Surrogate-model predictions

ML-predicted r²SCAN+rVV10 predicts that Pnma SrNbO3(101) on I4/mmm ZrAl3(001) has a work of interfacial separation of 2.5 J/m^2.
ML-predicted r²SCAN+rVV10 gives R-3c RhF3(01-12) on C2/m MgV2O6(001) a work of interfacial separation of 0.8 J/m^2.
ML-predicted r²SCAN+rVV10 gives a film of TaIr$_3$ (100) [Pm-3m] on Li$_2$O (111) [Fm-3m] (remark: this method failed a lab check: work of separation) a work of interfacial separation of 1.5 J/m^2.
ML-predicted r²SCAN+rVV10 predicts that Fm-3m Ir(110) on Cmcm ZrTe5(021) has a work of interfacial separation of 2.5 J/m^2.